Estimates, from a fitted model

For each compound: ML-estimated static dielectric constant; ML-estimated shear modulus μ [GPa]; ML-estimated band gap [eV]
NaHf2BiO6, 48.8, 74, 3.38
KLaZr$_2$O$_6$, 39.4, 82, 5.11
Eu0.45Ba0.55O, 27.8, 43.7, 1.74
molybdenum dinitride, 17.1, 186, 1.54
Mg0.31Fe0.69O, 15.3, 70, 2.07
Co4InAgO8, 11.2, 53, 1.37
Ti$_{0.2}$Ge$_{0.8}$O$_2$, 23.1, 108, 3.77
Na2BaV4O12, 8.9, 22.1, 2.75
Ba2CdSi2O7, 9.8, 38.5, 5.14
Na$_4$Ca$_3$B$_3$BrO$_{12}$, 9.4, 30.3, 4.47
Sr$_4$TbB$_3$S$_{10}$, 10.8, 21.5, 3.12
PbTi0.89Hf0.11S3, 67, 21.6, 1.11
Ba$_2$BeSi$_2$O$_7$, 8.8, 46.9, 6.97
Cs$_2$CdGe, 12.7, 5.8, 0.85
Ce$_{0.91}$Y$_{0.09}$O$_{1.925}$, 23.7, 81, 3.19
Br$_3$Rb, 6.3, 4.33, 2.44